Machine-learning estimates, not calculations

W migration by the vacancy mechanism in SiC in F-43m (3C, on Si's site, paired with a vacancy of Si, charge -1) was studied in estimated r2SCAN, where its migration barrier equals 3.99 eV.